{"compound": "WAlN3", "space_group": "C2/c", "method": "ML-hybrid DFT (HSE06)", "remark": "without LO-TO splitting", "ω_max(Γ) [1/cm]": 1090}
{"compound": "Zn2Na2TeO6", "space_group": "C2/m", "method": "ML-DFT (r2SCAN)", "remark": "without LO-TO splitting", "ω_max(Γ) [1/cm]": 644}